Machine-learning estimates, not calculations

| Compound | Theory | Remark | Work of separation [J/m²] |
|---|---|---|---|
| orthorhombic TaNi3(001) on a cubic Si(111) substrate | ML-r²SCAN+rVV10 | this method failed a lab check: work of separation | 3.8 |
| L10 NbIr(101) on a cubic LaSn3(110) substrate | ML-r²SCAN+rVV10 | - | 2.6 |
| tetragonal Ti5Te4(110) on a monoclinic Ca3V2O8(100) substrate | ML-r²SCAN+rVV10 | this method failed a lab check: work of separation | 1 |
| tetragonal TaP(101) on a tetragonal Nb4O5(201) substrate | ML-r²SCAN+rVV10 | - | 2.5 |
| Fdd2 PdF4(100) on P4/mmm Ca3BN3(110) | ML-r²SCAN+rVV10 | - | 4.9 |
| α-W(111) on a γ-AgI(111)B substrate | ML-r²SCAN+rVV10 | this method failed a lab check: work of separation | 1.9 |
| orthorhombic Sr2Si(001) on a hexagonal ZnO(10-10) substrate | ML-r²SCAN+rVV10 | - | 1.6 |
| monoclinic TaAs2(20-1) on a monoclinic HfTe3(001) substrate | ML-r²SCAN+rVV10 | - | 0.4 |
| α-Th(100) on a cubic InP(110) substrate | ML-r²SCAN+rVV10 | this method failed a lab check: work of separation | 2.3 |
| I41md NbP(001) on P6422 TaSi2(10-11) | ML-r²SCAN+rVV10 | - | 4 |
| orthorhombic Pd2B(010) on an orthorhombic BaCl2(100) substrate | ML-r²SCAN+rVV10 | this method failed a lab check: work of separation | 0.8 |
| Ba(110) on MoN(0001) (δ-MoN structure) | ML-r²SCAN+rVV10 | this method has passed no lab check, and failed one on pairs that react | 2.7 |
| hexagonal K3P(10-10) on a hexagonal Al5C3N(0001) substrate | ML-r²SCAN+rVV10 | - | 0.3 |
| CsCl-type PrCd(110) on a tetragonal CuInS2(110) substrate | ML-r²SCAN+rVV10 | this method failed a lab check: work of separation | 2 |
| R-3m Ba3As2O8(0001) on Pnnm OsSb2(010) | ML-r²SCAN+rVV10 | - | 0.3 |
| Im-3m Cr(110) on I4/mmm Ca4P2O(001) | ML-r²SCAN+rVV10 | this method failed a lab check: work of separation | 1.5 |
| tetragonal Hf3Si2(100) on a cubic LaH2(111) substrate | ML-r²SCAN+rVV10 | - | 1.8 |
| Sn(100) on CdF2(111) (fluorite structure) | ML-r²SCAN+rVV10 | this method failed a lab check: a work of adhesion's change between two substrates | 0.5 |
| Fdd2 Au2O3(010) on P42/mnm GeO2(101) | ML-r²SCAN+rVV10 | - | 1.3 |
| Zn(0001) on B-terminated ReB2(0001) (rhenium diboride structure) | ML-r²SCAN+rVV10 | this method has passed no lab check, and failed one on pairs that react | 1.2 |
| cubic Laves phase YPt2(110) on a rhombohedral InF3(10-11) substrate | ML-r²SCAN+rVV10 | this method failed a lab check: work of separation | 2.7 |
| hexagonal BeO(10-10) on a cubic KCl(110) substrate | ML-r²SCAN+rVV10 | - | 0.5 |
| cubic Fe(100) on a cubic InP(110) substrate | ML-r²SCAN+rVV10 | this method failed a lab check: work of separation | 2.4 |
| tetragonal Sn(101) on a tetragonal TaO2(110) substrate | ML-r²SCAN+rVV10 | - | 1.1 |